Machine-learning estimates for possibly hypothetical materials:

With ML-DFT (r2SCAN), we obtain for Zn3In3Ir4Au16 (P63/mmc) a plasma frequency of 3.89 eV.